Neural-network predictions for materials that may not exist

According to an ML model of a dielectric-dependent hybrid + spin-orbit coupling, the PbTiO₃–Sr₀.₅Pb₀.₅Hf₀.₅Ti₀.₅O₃ heterointerface, coherently strained to (001)-oriented Ba₀.₅Pb₀.₅TiO₃ (remark: this method failed a lab check) has an Ec(Sr₀.₅Pb₀.₅Hf₀.₅Ti₀.₅O₃) - Ec(PbTiO₃) of 0.9 eV.
At the ML model of a dielectric-dependent hybrid + spin-orbit coupling level, the PbZrO₃–K₀.₅Na₀.₅NbO₃ heterointerface, coherently strained to (001)-oriented BaSnO₃ (remark: this method failed a lab check) shows an Ec(K₀.₅Na₀.₅NbO₃) - Ec(PbZrO₃) of -1.2 eV.
According to an ML model of a dielectric-dependent hybrid + spin-orbit coupling, β-Ga2O3/β-Al0.25Ga1.75O3 on β-Al1.25In0.25Ga0.5O3(−201) (remark: this method failed a lab check) has an Ec(β-Al₀.₂₅Ga₁.₇₅O₃) - Ec(β-Ga₂O₃) of 0.2 eV.
At the ML model of a dielectric-dependent hybrid + spin-orbit coupling level, the BiInO₃–BiSc₀.₅Lu₀.₅O₃ heterointerface, coherently strained to (001)-oriented GdScO₃ (remark: this method failed a lab check) shows an Ec(BiSc₀.₅Lu₀.₅O₃) - Ec(BiInO₃) of 0.1 eV.
According to an ML model of a dielectric-dependent hybrid + spin-orbit coupling, the PbTiO₃–PbHfO₃ heterointerface, coherently strained to (001)-oriented KTaO₃ (remark: this method failed a lab check) has an Ec(PbHfO₃) - Ec(PbTiO₃) of 0.4 eV.
At the ML model of a dielectric-dependent hybrid + spin-orbit coupling level, the PbHf₀.₂₅Ti₀.₇₅O₃–AgNbO₃ heterointerface, coherently strained to (001)-oriented NdScO₃ (remark: this method failed a lab check) shows an Ec(AgNbO₃) - Ec(PbHf₀.₂₅Ti₀.₇₅O₃) of -0.4 eV.
According to an ML model of a dielectric-dependent hybrid + spin-orbit coupling, the β-Al₀.₅Ga₁.₅O₃–β-Al₀.₅In₀.₅GaO₃ heterointerface, coherently strained to (001)-oriented β-In₀.₂₅Ga₁.₇₅O₃ (remark: this method failed a lab check) has an Ec(β-Al₀.₅In₀.₅GaO₃) - Ec(β-Al₀.₅Ga₁.₅O₃) of -0.3 eV.
According to an ML model of a dielectric-dependent hybrid + spin-orbit coupling, the β-In₀.₂₅Ga₁.₇₅O₃–β-Al₁.₂₅Ga₀.₇₅O₃ heterointerface, coherently strained to (010)-oriented β-Al₀.₂₅In₀.₂₅Ga₁.₅O₃ (remark: this method failed a lab check) has an Ec(β-Al₁.₂₅Ga₀.₇₅O₃) - Ec(β-In₀.₂₅Ga₁.₇₅O₃) of 1.4 eV.
According to an ML model of a dielectric-dependent hybrid + spin-orbit coupling, the β-Al₀.₇₅Ga₁.₂₅O₃–β-AlGaO₃ heterointerface, coherently strained to (010)-oriented β-Al₁.₂₅In₀.₂₅Ga₀.₅O₃ (remark: this method failed a lab check) has an Ec(β-AlGaO₃) - Ec(β-Al₀.₇₅Ga₁.₂₅O₃) of 0.3 eV.
At the ML model of a dielectric-dependent hybrid + spin-orbit coupling level, the KNbO₃–SrHf₀.₂₅Ti₀.₇₅O₃ heterointerface, coherently strained to (001)-oriented SrTiO₃ (remark: this method failed a lab check) shows an Ec(SrHf₀.₂₅Ti₀.₇₅O₃) - Ec(KNbO₃) of 0.8 eV.
According to an ML model of a dielectric-dependent hybrid + spin-orbit coupling, the Ba₀.₅Pb₀.₅ZrO₃–Ba₀.₅Pb₀.₅HfO₃ heterointerface, coherently strained to (001)-oriented Ba₀.₅Pb₀.₅HfO₃ (remark: this method failed a lab check) has an Ec(Ba₀.₅Pb₀.₅HfO₃) - Ec(Ba₀.₅Pb₀.₅ZrO₃) of 0.0 eV.
According to an ML model of a dielectric-dependent hybrid + spin-orbit coupling, the β-In₀.₂₅Ga₁.₇₅O₃–β-AlIn₀.₅Ga₀.₅O₃ heterointerface, coherently strained to (010)-oriented β-AlSc₀.₅Ga₀.₅O₃ (remark: this method failed a lab check) has an Ec(β-AlIn₀.₅Ga₀.₅O₃) - Ec(β-In₀.₂₅Ga₁.₇₅O₃) of 0.2 eV.
At the ML model of a dielectric-dependent hybrid + spin-orbit coupling level, the β-Al₁.₅In₀.₂₅Ga₀.₂₅O₃–β-AlGaO₃ heterointerface, coherently strained to (010)-oriented β-Al₀.₂₅In₀.₂₅Ga₁.₅O₃ (remark: this method failed a lab check) shows an Ec(β-AlGaO₃) - Ec(β-Al₁.₅In₀.₂₅Ga₀.₂₅O₃) of 0.1 eV.
At the ML model of a dielectric-dependent hybrid + spin-orbit coupling level, SrHf0.75Ge0.25O3/La0.5Y0.5Al0.5Sc0.5O3 on BaSnO3(001) (remark: this method failed a lab check) shows an Ec(La₀.₅Y₀.₅Al₀.₅Sc₀.₅O₃) - Ec(SrHf₀.₇₅Ge₀.₂₅O₃) of 0.2 eV.
According to an ML model of a dielectric-dependent hybrid + spin-orbit coupling, the BiAlO₃–Sr₀.₅Ca₀.₅HfO₃ heterointerface, coherently strained to (001)-oriented PrScO₃ (remark: this method failed a lab check) has an Ec(Sr₀.₅Ca₀.₅HfO₃) - Ec(BiAlO₃) of 2.7 eV.
At the ML model of a dielectric-dependent hybrid + spin-orbit coupling level, Sr0.5Ca0.5Zr0.75Ti0.25O3/BaTi0.25Ge0.75O3 on Ca0.5Pb0.5HfO3(001) (remark: this method failed a lab check) shows an Ec(BaTi₀.₂₅Ge₀.₇₅O₃) - Ec(Sr₀.₅Ca₀.₅Zr₀.₇₅Ti₀.₂₅O₃) of -1.4 eV.
At the ML model of a dielectric-dependent hybrid + spin-orbit coupling level, PbSnO3/BaTiO3 on GdScO3(001) (remark: this method failed a lab check) shows an Ec(BaTiO₃) - Ec(PbSnO₃) of -0.2 eV.
At the ML model of a dielectric-dependent hybrid + spin-orbit coupling level, the β-Al₀.₅Ga₁.₅O₃–β-Al₁.₂₅Ga₀.₇₅O₃ heterointerface, coherently strained to (001)-oriented β-Al₁.₂₅In₀.₂₅Ga₀.₅O₃ (remark: this method failed a lab check) shows an Ec(β-Al₁.₂₅Ga₀.₇₅O₃) - Ec(β-Al₀.₅Ga₁.₅O₃) of 0.8 eV.
According to an ML model of a dielectric-dependent hybrid + spin-orbit coupling, the β-Al₀.₅Ga₁.₅O₃–β-Al₀.₅In₀.₂₅Ga₁.₂₅O₃ heterointerface, coherently strained to (010)-oriented β-AlIn₀.₂₅Ga₀.₇₅O₃ (remark: this method failed a lab check) has an Ec(β-Al₀.₅In₀.₂₅Ga₁.₂₅O₃) - Ec(β-Al₀.₅Ga₁.₅O₃) of -0.3 eV.
At the ML model of a dielectric-dependent hybrid + spin-orbit coupling level, CaSnO3/Ba0.5Sr0.5TiO3 on CaZr0.5Ge0.5O3(001) (remark: this method failed a lab check) shows an Ec(Ba₀.₅Sr₀.₅TiO₃) - Ec(CaSnO₃) of -0.7 eV.
At the ML model of a dielectric-dependent hybrid + spin-orbit coupling level, β-Al0.5In0.5GaO3/β-Al0.75In0.25GaO3 on β-Al0.5Ga1.5O3(001) (remark: this method failed a lab check) shows an Ec(β-Al₀.₇₅In₀.₂₅GaO₃) - Ec(β-Al₀.₅In₀.₅GaO₃) of 0.5 eV.
According to an ML model of a dielectric-dependent hybrid + spin-orbit coupling, the PbHf₀.₅Ti₀.₅O₃–BaTiO₃ heterointerface, coherently strained to (001)-oriented LaSc₀.₅In₀.₅O₃ (remark: this method failed a lab check) has an Ec(BaTiO₃) - Ec(PbHf₀.₅Ti₀.₅O₃) of -0.7 eV.
At the ML model of a dielectric-dependent hybrid + spin-orbit coupling level, the La₀.₅Bi₀.₅ScO₃–Sr₀.₅Pb₀.₅SnO₃ heterointerface, coherently strained to (001)-oriented KTaO₃ (remark: this method failed a lab check) shows an Ec(Sr₀.₅Pb₀.₅SnO₃) - Ec(La₀.₅Bi₀.₅ScO₃) of -0.9 eV.
At the ML model of a dielectric-dependent hybrid + spin-orbit coupling level, SrZrO3/BaSnO3 on PbSnO3(001) (remark: this method failed a lab check) shows an Ec(BaSnO₃) - Ec(SrZrO₃) of -2.7 eV.